Machine-learning estimates, not calculations

ML-predicted HSE06 predicts that the As–Ni complex (As_C–Ni_i) in 4H-silicon carbide [P6_3mc, no. 186] (remark: shallow levels aren't counted) has a (+/0) CTL above the VBM of 2.47 eV. surrogate HSE06 predicts that the Au–Si complex (Au_C–Si_C) in cubic diamond (carbon) (remark: shallow levels aren't counted) has a (-/2-) CTL above the VBM of 4.91 eV. ML-predicted HSE06 predicts that B on Si's site next to La on Si's site in beta-Si3N4 [P63/m] (remark: shallow levels aren't counted) has a (-/2-) CTL above the VBM of 2.37 eV. ML-predicted HSE06 predicts that the Na–vacancy complex (Na_Ga–V_O) in beta-gallium(III) oxide (remark: shallow levels aren't counted) has a (0/2-) CTL above the VBM of 3.62 eV. surrogate HSE06 gives the Fe–Ga complex (Fe_i–Ga_i) in gallium nitride (remark: shallow levels aren't counted) a (+/0) CTL above the VBM of 3.07 eV. ML-predicted HSE06 gives the Mo–O complex (Mo_Al–O_N) in aluminum nitride (remark: shallow levels aren't counted) a (0/-) CTL above the VBM of 4.75 eV. estimated HSE06 gives the Fe–O complex (Fe_Hf–O_i) in HZO [Pc, no. 7] (chemically ordered alloy) (remark: shallow levels aren't counted) a (+/0) CTL above the VBM of 1.15 eV.